Rb3AgSe2O6 (space group P-3m1, trigonal) was studied in ML-r²SCAN shifted to the HSE06 gap, where its estimated onset above band gap equals 0.293 eV.
Within ML-r²SCAN shifted to the HSE06 gap, InSc3O6 (space group P-1) is found to have an estimated onset above band gap of 0.256 eV.
Within ML-r²SCAN shifted to the HSE06 gap, AlSi2O(NbO4)3 (space group P321) is found to have an estimated onset above band gap of 0.147 eV.
In4HgAs4Se (space group R3m, rhombohedral) was studied in ML-r²SCAN+rVV10 shifted to the HSE06 gap, where its estimated onset above band gap equals 0.103 eV.
KCdI3 (space group C2/m, monoclinic) was studied in ML-r²SCAN+rVV10 shifted to the HSE06 gap, where its estimated onset above band gap equals 0.108 eV.
Within ML-r²SCAN shifted to the HSE06 gap, Au3LaF12 (space group R-3c, rhombohedral) is found to have an estimated onset above band gap of 0.101 eV.
C19F15TaO2 (space group P-1, triclinic) was studied in ML-r²SCAN+rVV10 shifted to the HSE06 gap, where its estimated onset above band gap equals 0.056 eV.
Within ML-r²SCAN shifted to the HSE06 gap, AgLiCl2 (space group I-42d, tetragonal) is found to have an estimated onset above band gap of 0.224 eV.
RbLuZnWO6 (space group P21) was studied in ML-r²SCAN shifted to the HSE06 gap, where its estimated onset above band gap equals 0.117 eV.
Within ML-r²SCAN+U shifted to the HSE06 gap, WMo6NiCa11O27 (space group P-3, trigonal) is found to have an estimated onset above band gap of 0.149 eV.
Within ML-r²SCAN+U shifted to the HSE06 gap, Sb5V2S12 (space group C2, monoclinic) is found to have an estimated onset above band gap of 0.112 eV.
Ba6OTe3S2 (space group C2/m, monoclinic) was studied in ML-r²SCAN+rVV10 shifted to the HSE06 gap, where its estimated onset above band gap equals 0.217 eV.